{"compound": "K10As4Br15Cl7", "space_group": "R-3m, No. 166", "method": "ML-r2SCAN+rVV10", "m_h* [mₑ]": 2.2}
{"compound": "CdIn5O7", "space_group": "Ama2", "method": "ML-r2SCAN+U", "m_h* [mₑ]": 2.2}
{"compound": "In2Ba4O6(CO3)", "space_group": "Cm", "method": "ML-r²SCAN", "m_h* [mₑ]": 5}
{"compound": "Sr4Li5Y2UCo2O15", "space_group": "R3m, No. 160", "method": "ML-r2SCAN+U", "m_h* [mₑ]": 9}
{"compound": "Cd2GeSe4", "space_group": "I-4", "method": "ML-r2SCAN+rVV10", "m_h* [mₑ]": 0.7}
{"compound": "CsCaSeI", "space_group": "R3m", "method": "ML-r2SCAN+rVV10", "m_h* [mₑ]": 1.6}
{"compound": "Hg3As4O12Cl2", "space_group": "R-3, No. 148", "method": "ML-r²SCAN", "m_h* [mₑ]": 4}
{"compound": "TeV5O10", "space_group": "C2/c, No. 15", "method": "ML-r2SCAN+U", "m_h* [mₑ]": 5}
{"compound": "C20H16F8I4O4", "space_group": "P-1, No. 2", "method": "ML-r2SCAN+rVV10", "m_h* [mₑ]": 5}
{"compound": "Ni2Mn3Ge(PO4)6", "space_group": "P1, No. 1", "method": "ML-r2SCAN+U", "m_h* [mₑ]": 5}
{"compound": "C6H20Br4N2Te2Pb", "space_group": "P21/c, No. 14", "method": "ML-r2SCAN+rVV10", "m_h* [mₑ]": 0.6}
{"compound": "LiMn2SbO6", "space_group": "R3, No. 146", "method": "ML-r2SCAN+U", "m_h* [mₑ]": 1.5}
{"compound": "Sr8Ca3Cr9P6O39", "space_group": "P1, No. 1", "method": "ML-r2SCAN+U", "m_h* [mₑ]": 18}
{"compound": "Ba3BeO4", "space_group": "R-3c, No. 167", "method": "ML-r2SCAN+rVV10", "m_h* [mₑ]": 1.9}
{"compound": "K2ZnNiO4", "space_group": "P2/c, No. 13", "method": "ML-r²SCAN", "m_h* [mₑ]": 4}
{"compound": "Tl2YGaCl6", "space_group": "R-3, No. 148", "method": "ML-r2SCAN+rVV10", "m_h* [mₑ]": 1.3}
{"compound": "Y4MnOSe6", "space_group": "P63mc, No. 186", "method": "ML-r²SCAN", "m_h* [mₑ]": 1.4}
{"compound": "AgLa2RuO6", "space_group": "R3, No. 146", "method": "ML-r²SCAN", "m_h* [mₑ]": 5}
{"compound": "RbEuZnO3", "space_group": "Cmcm, No. 63", "method": "ML-r²SCAN", "m_h* [mₑ]": 3}
{"compound": "Au4O4S3", "space_group": "Amm2, No. 38", "method": "ML-r²SCAN", "m_h* [mₑ]": 0.8}
{"compound": "Cs20Te3Se2I10", "space_group": "I4/mmm, No. 139", "method": "ML-r2SCAN+rVV10", "m_h* [mₑ]": 4}
{"compound": "LaO(NO3)", "space_group": "Aem2, No. 39", "method": "ML-r2SCAN+rVV10", "m_h* [mₑ]": 3.1}
{"compound": "CoP3O9", "space_group": "Cc, No. 9", "method": "ML-r2SCAN+U", "m_h* [mₑ]": 9}
{"compound": "Al2Ga2NiHgSe8", "space_group": "P222, No. 16", "method": "ML-HSE06 with spin-orbit coupling where it matters, averaged at 300 K, over all directions", "HSE06 mean hole effective mass m_h* [mₑ]": 1.7}